Estimated by a model fitted to DFT

## α-quartz GeO2, 1NN complex of the Ti_Ge substitutional defect with Sr on the Ge sublattice
estimated HSE06 results
remark: shallow levels aren't counted
transition level above valence band (+2/+1): 0.77 eV

## HfZrO4 (Pc), vacant Zr site with substitutional Al on the Hf site as its nearest neighbour, an ordered alloy
ML-predicted HSE06 results
remark: shallow levels aren't counted
-3/-5 ionization level above the VBM: 2.22 eV

## monoclinic ZrO2, nearest-neighbour pair of an empty Zr lattice site and interstitial Fe
ML-HSE06 results
remark: shallow levels aren't counted
(0/-1) level measured from the valence band maximum: 1.82 eV

## hafnon (HfSiO4), tin on the hafnium site beside a N_O substitution
estimated HSE06 results
remark: shallow levels aren't counted
thermodynamic +5/+4 level above the valence band: 0.74 eV

## w-AlN, first-neighbour pair formed by the Al monovacancy and Ba on the Al sublattice
ML-predicted HSE06 results
remark: shallow levels aren't counted
transition level for +1/0 relative to the VBM: 1.27 eV

## 3C-SiC, Cl on C's site next to N on C's site
surrogate HSE06 results
remark: shallow levels aren't counted
+1/0 level relative to the VBM: 2.09 eV

## beta-Ga2O3, Mg in place of one Ga atom next to substitutional Ta on the Ga sublattice
ML-HSE06 results
remark: shallow levels aren't counted
transition level above valence band (+1/0): 3.79 eV

## low quartz (SiO2), Na on Si's site next to interstitial O
ML-predicted HSE06 results
remark: shallow levels aren't counted
ε(+2/+1) referenced to the valence band edge: 0.82 eV

## cuprite Cu2O, Na_Cu-Ni_i complex
estimated HSE06 results
remark: shallow levels aren't counted
+1/0 level relative to the VBM: 0.91 eV

## β-Si3N4 (P63/m), As_Si-O_i pair
ML-HSE06 results
remark: shallow levels aren't counted
E(+1/0) − E_VBM: 1.52 eV

## α-Al2O3, extra Cu atom between lattice sites directly beside Ta on the Al sublattice
ML-HSE06 results
remark: shallow levels aren't counted
transition level for -1/-2 relative to the VBM: 7.54 eV

## silicon, nearest-neighbor pair of a Ni_i interstitial and a Pd atom occupying a Si site
ML-predicted HSE06 results
remark: shallow levels aren't counted
transition level above valence band (+1/0): 0.27 eV

## rock-salt MgO, Be_Mg-F_O complex
ML-HSE06 results
remark: shallow levels aren't counted
+1/0 thermodynamic level (from VBM): 5.7 eV

## rutile TiO2, Cl_O substitution paired with a F_i interstitial
estimated HSE06 results
remark: shallow levels aren't counted
transition level above valence band (+3/+2): 0.63 eV

## sinoite (Si2N2O), first-neighbour pair formed by F substituting for N and an extra Ni atom between lattice sites
ML-HSE06 results
remark: shallow levels aren't counted
transition level above valence band (+3/+2): 0.31 eV

## monoclinic HfO2, Se on O's site next to interstitial Hf
ML-predicted HSE06 results
remark: shallow levels aren't counted
ε(0/-1) referenced to the valence band edge: 5.2 eV